Estimates, from a fitted model

For each compound: ML-estimated rigidity modulus [GPa]; ML-estimated average atomic volume [Å³ per atom]; ML-estimated modulus of elasticity [GPa]; ML-estimated modulus of compression [GPa]; ML-estimated room-temperature thermal conductivity [W/mK]
Cd2Ge is 26 22.7 66 59 12.1
Zr0.97Ho0.03O1.971 is 90 11.48 235 181 5.4
Cd2Si is 33 21.9 83 63 7.4
CuRh3 is 110 13.33 281 224 89
Na3GaCl6 is 9 24.1 23.9 19.9 0.96
DyI2 is 11 35.9 28.3 21.1 3.22
VFeB is 160 9.69 399 258 30.9
La2Te2W2O13 is 33 14.41 86 71 1.54
NiO0.12F1.88 is 48 10.90 123 118 6.0
Co0.258Fe2.322Al0.25O4 is 69 10.25 188 197 6.9
V8C is 70 12.71 181 192 17.7
Ce2Sn2S7 is 27 23.2 71 58 0.92
Mn3Cr2Ni2Bi2As2 is 36 16.99 94 74 2.79
CuGeF6 is 24 12.22 57 24.5 3.21
MnFeO3 is 70 10.22 189 176 6.5
Fe1.83Cr0.644V0.276Al1.25 is 90 12.24 241 167 8.5